Ga(010)/Pt₂Si(112) (ThH2 type) stack by ML-r2SCAN+rVV10 (remark: this method failed a lab check) => work of separation 2.56 J/m^2
amorphous Si57Hf24Ga11Nb8 oxide by ML-r2SCAN+rVV10 (remark: a learned potential made the glass) => density 4.14 g/cm³
amorphous B36Mg27Li26Si11 oxide by ML-r2SCAN with HSE06's shift (remark: a learned potential made the glass; this method failed a lab check) => estimated Tauc-plot optical bandgap 6.37 eV
PtCoIr (Imma) by ML-r2SCAN meta-GGA => unscreened plasma frequency 5.25 eV
(331)-oriented cubic Ca₄Mn₂Ga₂Cu₁₅ surface (Fm-3m, no. 225) by ML-r2SCAN meta-GGA => work function Φ 3.47 eV
Pnma Ni2Si(001) on Pnnm BaBr2(110) by ML-r2SCAN+rVV10 with HSE06 band edges (remark: this method failed a lab check) => n-type Schottky barrier height 2.35 eV
tetragonal InGaP₂(112) [zincblende (110)] on an anti-PbCl2-type Cs₂S(100) substrate by ML-r2SCAN+rVV10 with HSE06 band edges => valence-band offset (InGaP₂ minus Cs₂S) -0.61 eV
stack with a mixed oxide of actinium (75%) and rubidium (25%) between amorphous SiO₂ and amorphous HfO₂ by ML-r2SCAN meta-GGA (remark: a learned potential made the glass; this method failed a lab check; the HfO2 is largely crystalline) => gate threshold voltage shift -0.961 V
Pt₃Sn/AlGaN₂(000-1) interface by ML-r2SCAN with HSE06 band edges (remark: this method failed a lab check) => n-type Schottky barrier height 2.45 eV
tetragonal CaThV₂O₈ (I-4, no. 82), neutral missing vanadium atom, V-rich chemical potentials by ML-r2SCAN meta-GGA => energy of formation 13.04 eV
HgTe5 (P3221) by ML-r2SCAN+rVV10 (remark: without LO-TO splitting) => ω_max(Γ) 157 cm-1
rhombohedral TiPb₂SiO₆ (R3m, no. 160) by ML-HSE06 hybrid DFT (remark: without LO-TO splitting) => ω_max(Γ) 862 cm-1
ZnNiPdO4 (P2/m), (11-2) surface by ML-r2SCAN meta-GGA => ionization potential (IP) 5.73 eV
nickel containing dissolved iodine at 600 kelvin by ML-r2SCAN meta-GGA => grain boundary segregation free energy -1.33 eV
Nb₅Si₃/InAlAs₂(110) interface by ML-r2SCAN with HSE06 band edges (remark: this method failed a lab check) => n-type Schottky barrier height 0.45 eV
crystalline W₃TiN₄/amorphous HfSiO₄ stack by ML-r2SCAN meta-GGA (remark: a learned potential made the glass; this method failed a lab check) => effective work function (EWF) 5.05 eV
(10-1)-oriented monoclinic Sr₃AlWN₅ surface (P2₁/c, no. 14) by ML-r2SCAN meta-GGA => ionization potential (IP) 2.72 eV
orthorhombic Pt₂Ge₃(100) with an orthorhombic ZrGe₂(010) overlayer by ML-r2SCAN+rVV10 (remark: this method failed a lab check) => work of separation 2.83 J/m^2
Mg3Al2Ti6O18 (Cccm) by ML-r2SCAN meta-GGA => high-frequency dielectric constant 4.28
Cr3Ba2O (P4132), (310) surface by ML-r2SCAN meta-GGA => work function Φ 2.44 eV
trigonal SnS₂(0001) with a tetragonal CrO₂(100) overlayer by ML-r2SCAN+rVV10 (remark: this method failed a lab check) => work of separation 0.24 J/m^2
Np2Pt2Cd (P4/mbm) by ML-r2SCAN meta-GGA => estimated band gap 0.00 eV
SiGe (Ge fraction 0.125)–GaAs heterointerface on Si₀.₅Ge₀.₅(001) by ML-HSE06 + SOC (remark: this method failed a lab check) => conduction-band offset (GaAs minus Si₀.₈₇₅Ge₀.₁₂₅) 0.51 eV
monoclinic P₂S₇ (P2₁/c, no. 14), S-site Br by ML-HSE06 hybrid DFT (remark: further charges may be stable) => trap level Et − Ev (0/−1) 1.84 eV
triclinic Zr₂TaPt₉ (P1, no. 1) by ML-DFT (PBEsol) => rigidity modulus 104 GPa
cubic Cd₂CoTaO₆ (Fm-3m, no. 225) by ML-r2SCAN meta-GGA => rigidity modulus 107 GPa
monoclinic Ba₃PdZn₂ (C2/m, no. 12) by ML-r2SCAN meta-GGA => E_f -0.31 eV/atom
Th3MoN6 (Cmc21) by ML-r2SCAN meta-GGA => average LTC at 300 K excluding isotope scattering, from r2SCAN Boltzmann transport calculations 5.2 W/m-K
a-Si₀.₉₅Al₀.₀₅O₁.₅₆₂N₀.₂₇₆ by ML-r2SCAN meta-GGA (remark: a learned potential made the glass) => estimated Eg including tail states 4.18 eV
Ti3MnCo4 (P63mc), (20-21) surface by ML-r2SCAN+rVV10 => work function Φ 4.04 eV
triclinic PtSn₃ (P-1, no. 2) by ML-r2SCAN meta-GGA => E_f -0.28 eV/atom
FeRu on amorphous ZrO2 by ML-r2SCAN meta-GGA (remark: a learned potential made the glass; this method failed a lab check) => effective work function (EWF) 4.41 eV